Estimated by a model fitted to DFT

| Crystal | Case | Theory | Remark | Transition level below conduction band (+2/0) [eV] |
|---|---|---|---|---|
| 4H-SiC | As replacing Si neighboring the Cl interstitial | surrogate DFT-HSE06 | shallow levels aren't counted | 1.25 |